Surrogate-model predictions

According to ML-r²SCAN+rVV10, a Cu2O (111)/MgBe2N2 (0001) stack has a work of separation per unit area of 1.54 J m-2. According to ML-r²SCAN+rVV10, a LiI (100)/LaSF (001) stack has a work of separation per unit area of 0.75 J m-2. According to ML-r²SCAN+rVV10, a Zr (10-11)/InP (100) stack (remark: this method failed a lab check: work of separation) has a work of separation per unit area of 3.68 J m-2. According to ML-r²SCAN+rVV10, an Au (100)/LaZn5 (10-10) stack has a work of separation per unit area of 2.9 J m-2. At the ML-r²SCAN+rVV10 level, a NiAs (10-10)/AgGaSe2 (101) stack (remark: this method failed a lab check: work of separation) shows a work of separation per unit area of 0.64 J m-2. According to ML-r²SCAN+rVV10, a LiOH (001)/MgI2 (0001) stack has a work of separation per unit area of 0.17 J m-2. At the ML-r²SCAN+rVV10 level, a CoSi2 (110)/NdHg (110) stack shows a work of separation per unit area of 2.81 J m-2. At the ML-r²SCAN+rVV10 level, a MgO (100)/K2PdCl6 (100) stack shows a work of separation per unit area of 0.27 J m-2. According to ML-r²SCAN+rVV10, Pb (001)/YVO4 (100) (remark: this method failed a lab check: a work of adhesion's change between two substrates) has an interface separation energy of 0.39 J m-2. At the ML-r²SCAN+rVV10 level, a TiW (100) [bcc (100)]/Ru (0001) stack shows a work of separation per unit area of 5.1 J m-2. According to ML-r²SCAN+rVV10, Be (0001)/MgB-terminated MgB2 (10−14) (remark: this method has passed no lab check, and failed one on pairs that react) has an interface separation energy of 2.41 J m-2. At the ML-r²SCAN+rVV10 level, a HfMo2 (100)/Cu2ZnSiTe4 (001) stack (remark: this method failed a lab check: work of separation) shows a work of separation per unit area of 2.69 J m-2. According to ML-r²SCAN+rVV10, Pm-3m Ti3AlC(100) on Fm-3m ThSe(100) has a work of separation per unit area of 2.68 J m-2. At the ML-r²SCAN+rVV10 level, I4/mmm In(110) on Pm-3m YZn(111) shows a work of separation per unit area of 2.15 J m-2. According to ML-r²SCAN+rVV10, a Sr2Si (100)/CaAl4O7 (100) stack has a work of separation per unit area of 1.02 J m-2. According to ML-r²SCAN+rVV10, an InSe (0001) (P6_3/mmc)/Cu2ZnSiS4 (010) stack has a work of separation per unit area of 0.26 J m-2.